| Compound | Functional | Remark | Unrelaxed work of separation [J/m²] |
|---|---|---|---|
| a-Al2O3/LuTi interface, with 4.5 interfacial O atoms per nm² | ML-r2SCAN meta-GGA | a learned potential made the glass | 3.5 |
| crystalline Ni3Ir on amorphous Al2O3 with 7 O/nm² between them | ML-r2SCAN meta-GGA | a learned potential made the glass | 1.6 |
| a-SiO2/CoSc interface | ML-r2SCAN meta-GGA | a learned potential made the glass | 2.5 |
| a-HfO2/crystalline Ti3ScN4 interface, with 4.5 interfacial O atoms per nm² | ML-r2SCAN meta-GGA | a learned potential made the glass | 4.8 |
| a-Al2O3/crystalline AgNbN2 interface, with 2 interfacial O atoms per nm² | ML-r2SCAN meta-GGA | a learned potential made the glass | 2.5 |
| Hf3Zr on amorphous HfSiO4 | ML-r2SCAN meta-GGA | a learned potential made the glass | 3.0 |
| a-HfO2/FeTa interface | ML-r2SCAN meta-GGA | a learned potential made the glass | 3.3 |
| a-SiO2/Y3Pt interface | ML-r2SCAN meta-GGA | a learned potential made the glass | 3.1 |
| Ag3Pt on amorphous Al2O3 | ML-r2SCAN meta-GGA | a learned potential made the glass | 0.7 |
| a-SiO2/AlCd interface | ML-r2SCAN meta-GGA | a learned potential made the glass | 0.3 |
| a-ZrO2/crystalline Ti3Zn interface, with 4.5 interfacial O atoms per nm² | ML-r2SCAN meta-GGA | a learned potential made the glass | 4.2 |
| a-Al2O3/crystalline Ni3Mo interface, with 4.5 interfacial O atoms per nm² | ML-r2SCAN meta-GGA | a learned potential made the glass | 2.2 |